Approximate values: calculated results with some random noise added.

The approximate DFT (r2SCAN) prediction for the segregation energy per defect of the W Σ19(116) GB with Cl_W at the loose site is -3.20 eV.
When a (20-23) grain boundary in Ru with S in hole 1 and C in hole 3 and S for its roomy atom and its tight atom taken out is treated with approximate DFT (r2SCAN), the segregation energy per defect is about -1.90 eV.
System: the Rh Σ11(113) grain boundary with C substituted at the tight site; functional: approximate DFT (r2SCAN); segregation energy per defect: 0.65 eV.
Result for Co Σ5(100) twist GB + F_i (site 3) + N_Co (loose site) + B_Co (tight site), approximate DFT (r2SCAN) level, segregation energy per defect: -1.31 eV.
According to approximate DFT (r2SCAN), the segregation energy per defect for a vacancy-containing (11-24) GB in Ru (tight site vacant) equals about -2.3 eV.
At the approximate LDA (Quantum ESPRESSO, on a learned potential's structure) level, the segregation energy per defect for the Ru(10-14) GB with C_i at site 1 is -1.56 eV.
This section concerns a Σ = 5 (310) boundary in cobalt containing carbon in interstitial void 1, whose segregation energy per defect in approximate r²SCAN (VASP, cutoff ev: 450, mesh ang: 32) is -0.66 eV.
Approximate r²SCAN (VASP, on a learned potential's structure, coarse mesh) puts the segregation energy per defect for a (11-23) GB in Ru with S and C interstitials at sites 1 and 2 respectively at -1.40 eV.
Entry for a Σ9(221) boundary in rhodium with sulfur segregated to interstitial site 1: approximate r²SCAN (Ansatz, on a learned potential's structure, mesh ang: 32) segregation energy per defect = -0.91 eV.
Using approximate r²SCAN (Ansatz, on a learned potential's structure, coarse mesh), we find that the segregation energy per defect for a (11-23) grain boundary in Ru with S in hole 2 is about -2.3 eV.
The entry for a Σ5(210) grain boundary in Cu with O at interstitial site 1 (2-fold supercell) records the approximate LDA (Quantum ESPRESSO, on a learned potential's structure) segregation energy per defect as about -1.74 eV.
